Q: What does ML-r2SCAN and r2SCAN+rVV10 give for SbI3 (#148)?
A: The electronic permittivity is 6.78.

Task: estimate the ML-HSE06 result for Ba3AlN3 (#176).
Answer: electronic permittivity 5.80